# Output of a DFT surrogate for possibly hypothetical materials (not calculations)

ML-r²SCAN run on CaPt(SiO3)2 (P21/c), absolute temperature 300 K finished: lattice thermal conductivity without isotope scattering = 5.9 W/mK
ML-r²SCAN run on Ca3MoO6 (R-3), at 300 K finished: lattice thermal conductivity without isotope scattering = 6.7 W/mK
ML-r²SCAN run on Li3Ta3MnRu4Si4 (R3m), temperature: 300 finished: average LTC at 300 K excluding isotope scattering, from r2SCAN Boltzmann transport calculations = 15.3 W/mK
ML-r²SCAN run on Ca2Ge3O8 (C2/m) finished: average LTC at 300 K excluding isotope scattering, from r2SCAN Boltzmann transport calculations = 8.2 W/mK
ML-r2SCAN+rVV10 run on La2O3 (P213) finished: average LTC at 300 K excluding isotope scattering, from r2SCAN Boltzmann transport calculations = 3.5 W/mK
ML-r²SCAN run on SrSc2S4 (Pnma), absolute temperature 300 K finished: lattice thermal conductivity without isotope scattering = 3.7 W/mK
ML-r²SCAN run on Na3Cu2GaO6 (C2/m), at 300 K finished: lattice thermal conductivity without isotope scattering = 10.9 W/mK
ML-r²SCAN run on Na3CaCuMo3O12 (Ia-3), at 300 K finished: lattice thermal conductivity without isotope scattering = 0.90 W/mK
ML-r2SCAN+U run on NiMnTe2O6 (R3), absolute temperature 300 K finished: lattice thermal conductivity without isotope scattering = 3.3 W/mK
ML-r²SCAN run on Sr2Cu3O5 (Cmmm), at 300 K finished: lattice thermal conductivity without isotope scattering = 7.0 W/mK
ML-r²SCAN run on Ba2BiInO5 (P-1) finished: average LTC at 300 K excluding isotope scattering, from r2SCAN Boltzmann transport calculations = 1.59 W/mK
ML-r2SCAN+U run on ScPdSbO6 (Cm), absolute temperature 300 K finished: lattice thermal conductivity without isotope scattering = 22.9 W/mK